ML estimates for real and hypothetical materials (not first-principles results)

According to ML-r²SCAN with HSE06 band edges, the iron tetraboride/silicon(111) interface, with S segregated at the interface (remark: this method failed a lab check) has an electron barrier of 0.35 eV. According to ML-r²SCAN with HSE06 band edges, MgIr2 on c-BN(110) (remark: this method failed a lab check) has an electron barrier of 2.54 eV. According to ML-r²SCAN with HSE06 band edges, the YIr/silicon(111) interface (remark: this method failed a lab check) has an electron barrier of 0.33 eV. According to ML-r²SCAN with HSE06 band edges, ScAg on H-terminated diamond(001) (remark: this method failed a lab check) has an electron barrier of 4.47 eV. At the ML-r²SCAN with HSE06 band edges level, V2B3 on AlN(0001) (remark: this method failed a lab check) shows an electron barrier of 2.81 eV. According to ML-r²SCAN with HSE06 band edges, NiB on α-Ga2O3(11-20) (remark: this method failed a lab check) has an electron barrier of 0.53 eV. According to ML-r²SCAN with HSE06 band edges, the yttrium monosulfide/aluminum nitride (0001̄) interface (remark: this method failed a lab check) has an electron barrier of 1.92 eV. At the ML-r²SCAN with HSE06 band edges level, the ScAu/boron arsenide (110) interface (remark: this method failed a lab check) shows an electron barrier of 1.44 eV. At the ML-r²SCAN with HSE06 band edges level, the Nb₄N₅/InAlAs₂(001) interface (remark: this method failed a lab check) shows an electron barrier of 0.69 eV. At the ML-r²SCAN with HSE06 band edges level, the PdIn/silicon(001) interface (remark: this method failed a lab check) shows an electron barrier of 0.64 eV. According to ML-r²SCAN with HSE06 band edges, the CrPt₃/aluminum nitride (0001̄) interface (remark: this method failed a lab check) has an electron barrier of 3.10 eV. At the ML-r²SCAN with HSE06 band edges level, TiAl2 on In2AsP(110) (remark: this method failed a lab check) shows an electron barrier of -0.19 eV. At the ML-r²SCAN with HSE06 band edges level, the ScRh₃/AlGaAs₂(110) interface (remark: this method failed a lab check) shows an electron barrier of 0.79 eV. At the ML-r²SCAN with HSE06 band edges level, the TaPd₃/aluminum antimonide (110) interface (remark: this method failed a lab check) shows an electron barrier of 0.96 eV. According to ML-r²SCAN with HSE06 band edges, the scandium/β-Ga₂O₃(010) interface (remark: this method failed a lab check) has an electron barrier of 0.10 eV. According to ML-r²SCAN with HSE06 band edges, the gadolinium/O-terminated diamond(110) interface (remark: this method failed a lab check; 4f levels left out) has an electron barrier of 3.45 eV. At the ML-r²SCAN with HSE06 band edges level, the Ca₅Sb₃/silicon(111) interface (remark: this method failed a lab check) shows an electron barrier of 0.47 eV. According to ML-r²SCAN with HSE06 band edges, the ScGa/InAlAs₂(110) interface (remark: this method failed a lab check) has an electron barrier of 0.27 eV. According to ML-r²SCAN with HSE06 band edges, the yttrium monosulfide/AlGaN₂(101̄0) interface (remark: this method failed a lab check) has an electron barrier of 1.65 eV. At the ML-r²SCAN with HSE06 band edges level, the Pd₂B/silicon(111) interface (remark: this method failed a lab check) shows an electron barrier of 0.61 eV. According to ML-r²SCAN with HSE06 band edges, the CaSn₃/aluminum antimonide (001) interface (remark: this method failed a lab check) has an electron barrier of 0.67 eV. At the ML-r²SCAN with HSE06 band edges level, the palladium diarsenide/c-BN(001) interface (remark: this method failed a lab check) shows an electron barrier of 3.28 eV. According to ML-r²SCAN with HSE06 band edges, TaB on AlP(001) (remark: this method failed a lab check) has an electron barrier of 0.68 eV. According to ML-r²SCAN with HSE06 band edges, the vanadium diboride/SiGe(001) interface (remark: this method failed a lab check) has an electron barrier of 0.69 eV.